Estimated by a model fitted to DFT

Compound  Theory  Remark  Work of interfacial separation [J/m²]
BaSnO₃(110) on B₆P(101̄1)  ML-r²SCAN+rVV10  -  3.29
Nb₂C(011) on Co₂FeAl(110)  ML-r²SCAN+rVV10  -  2.9
Mg(0001) on Zr₂Ni(211)  ML-r²SCAN+rVV10  -  2.22
Ir(111) on HfRu(110)  ML-r²SCAN+rVV10  -  5.2
Pt(111) on Bi₂O₂Te(112)  ML-r²SCAN+rVV10  this method failed a lab check: work of separation  1.74
R-3m NaHF2(01-12) on P21/c HfO2(10-1)  ML-r²SCAN+rVV10  -  1.19
VNi₃(001) on Li(111)  ML-r²SCAN+rVV10  -  2.48
Imma Zn2SnO4(101) [spinel (111)] on Pnnm RuSb2(010)  ML-r²SCAN+rVV10  -  0.87
P63/mmc Re(0001) on Pbcn W2C(010)  ML-r²SCAN+rVV10  -  5.4
Fd-3m YNi2(100) on P4/nmm Ta2Se(001)  ML-r²SCAN+rVV10  -  1.44
Fe(110) on As₂Se₃(010)  ML-r²SCAN+rVV10  this method failed a lab check: work of separation  2.12
R-3m KLaTe2(10-14) on P41212 SiO2(100)  ML-r²SCAN+rVV10  -  1.55
LiPd(101̄0) on ZnSnP₂(110)  ML-r²SCAN+rVV10  this method failed a lab check: work of separation  2.36
InS(101) on Ag₂SeO₄(001)  ML-r²SCAN+rVV10  -  0.97
SrZnO₂(001) on MgNb₂O₆(100)  ML-r²SCAN+rVV10  -  1.66
YGe₃(001) on NaInSe₂(011̄2)  ML-r²SCAN+rVV10  this method failed a lab check: work of separation  0.74